Values estimated by a neural network for possibly hypothetical materials (not calculations)

Compound  Symmetry  System  Method  Result
SrLaBrCl$_4$  Pnma, no. 62  calculated at 300 K  ML-r2SCAN+rVV10  isotopically pure lattice thermal conductivity 0.91 W/(m K)
NaAl(SeO$_4$)$_2$  P$\bar{3}$, no. 147  -  ML-r2SCAN  mean lattice thermal conductivity with one isotope of each element at 300 K by the Boltzmann equation in r2SCAN 1.75 W/(m K)
antiperovskite K$_3$AuO  -  calculated at 300 K  ML-r2SCAN  isotopically pure lattice thermal conductivity 0.81 W/(m K)
Ca5P4  Cmce  -  ML-r2SCAN  mean lattice thermal conductivity with one isotope of each element at 300 K by the Boltzmann equation in r2SCAN 2.84 W/(m K)
LiAg$_{11}$V$_{12}$F$_{72}$  C2/m, no. 12  calculated at 300 K  ML-r2SCAN  isotopically pure lattice thermal conductivity 0.61 W/(m K)
Cs$_6$Ga$_6$PtS$_{13}$  P$\bar{1}$, no. 2  temperature: 300  ML-r2SCAN+rVV10  mean lattice thermal conductivity with one isotope of each element at 300 K by the Boltzmann equation in r2SCAN 0.58 W/(m K)
LiSi$_2$P$_3$  Cc, no. 9  -  ML-r2SCAN  mean lattice thermal conductivity with one isotope of each element at 300 K by the Boltzmann equation in r2SCAN 18.9 W/(m K)
MnBr  P6$_3$/mmc, no. 194  temperature: 300  ML-r2SCAN+rVV10  mean lattice thermal conductivity with one isotope of each element at 300 K by the Boltzmann equation in r2SCAN 2.67 W/(m K)
CsPOCl$_3$  Pbam, no. 55  calculated at 300 K  ML-r2SCAN+U  isotopically pure lattice thermal conductivity 0.45 W/(m K)
Ho4Mn3Fe2Ir6Se20  P-1  at 300 K  ML-r2SCAN  isotopically pure lattice thermal conductivity 1.35 W/(m K)
ScW2I3O13  C2/c  at 300 K  ML-r2SCAN+rVV10  isotopically pure lattice thermal conductivity 2.44 W/(m K)
BaMoF$_4$  I4/mcm, no. 140  calculated at 300 K  ML-r2SCAN+U  isotopically pure lattice thermal conductivity 2.93 W/(m K)